Nominal ML-estimated volume per atom of Al₃.₈Ga₀.₂U: 19.57 Å³/atom